Machine-learning estimates, not calculations

ML-predicted r2SCAN+rVV10 gives the TiAl(101)–Ni₂Si(100) interface (remark: this method has passed no lab check, and failed one on pairs that react) an interface separation energy of 3.7 J/m^2.
ML-predicted r2SCAN+rVV10 predicts that the P6₃/mmc WSe₂(0001)/I4₁/amd BaCu₂O₂(100) interface has a work of separation per unit area of 0.6 J/m^2.
ML-predicted r2SCAN+rVV10 gives the Fm3̄m Ni(111)/P6₃/mmc Na₃P(101̄0) interface (remark: this method failed a lab check: work of separation) a work of separation per unit area of 1.3 J/m^2.
ML-predicted r2SCAN+rVV10 gives the F4̄3m InP(110)/R3̄c Al₂O₃(0001) interface a work of separation per unit area of 0.8 J/m^2.
ML-predicted r2SCAN+rVV10 predicts that Pm-3n Mo3Si(100) on P21/m TaSe3(001) has a work of separation per unit area of 2.3 J/m^2.
ML-predicted r2SCAN+rVV10 predicts that the Ba(110)–N-terminated Ta₂N(0001) interface (remark: this method has passed no lab check, and failed one on pairs that react) has an interface separation energy of 2.2 J/m^2.
ML-predicted r2SCAN+rVV10 gives R-3m PtCoO2(0001) on I4/mcm Mo5Si3(101) a work of separation per unit area of 6.1 J/m^2.
ML-predicted r2SCAN+rVV10 predicts that the Pnma ZrGe(001)/P6₃/mmc Tm(0001) interface has a work of separation per unit area of 2.8 J/m^2.
ML-predicted r2SCAN+rVV10 predicts that the R3̄m AgScO₂(0001)/R3̄m Ba₃P₂O₈(0001) interface has a work of separation per unit area of 1.1 J/m^2.
ML-predicted r2SCAN+rVV10 predicts that Fm-3m ScSb(100) on P-62m TaN(10-11) has a work of separation per unit area of 1.8 J/m^2.
ML-predicted r2SCAN+rVV10 gives the P6/mmm ZrB₂(101̄1)/Immm V₃B₄(001) interface a work of separation per unit area of 4.4 J/m^2.
ML-predicted r2SCAN+rVV10 predicts that the Pm3̄n V₃Si(100)/R3̄c MgCO₃(101̄4) interface (remark: this method failed a lab check: work of separation) has a work of separation per unit area of 1 J/m^2.